crystal  symmetry  theory  result
triclinic Gd3CuO6(1-10) surface  #2  ML-r2SCAN+U+rVV10  E_vac − E_VBM 6.0 eV
rhombohedral HfSn(BO3)2  #148  ML-r2SCAN  predicted E_gap 4.0 eV
orthorhombic CsCu2I3  #63  ML-r2SCAN+rVV10  predicted E_gap 2.5 eV
rhombohedral AgPaTe3  #148  ML-r2SCAN+rVV10  predicted E_gap 0.7 eV